Estimates, from a fitted model

# ML-estimated band gap [electron volts]; ML-estimated bulk modulus [gigapascals]
Ca3Si0.4Ge0.6O is 0.8 67
HfSm2S5 is 1.5 89
PtNa2I6 is 1.3 15.3
SrP2SeO8 is 5.2 49.5
K2CdC3.8In0.2N4 is 6.3 12.9
Cs2VAgSe4 is 1.4 16.8
SrBaSeF is 2.6 47.2
CuPb(PSe3)2 is 1.6 32.3